| Compound | Theory | Remark | Work of separation [J/m²] |
|---|---|---|---|
| ScPO4(100)–Pb(111) interface | ML-r²SCAN+rVV10 | this method failed a lab check | 0.36 |